KRb(SeH)2 [I4/m, tetragonal] was studied in ML-r²SCAN, where its r2SCAN-calculated ε_inf equals 3.14. Within ML-HSE06, Rb8CeSi6O18 [R-3m] is found to have a high-frequency dielectric constant ε∞ of 2.57.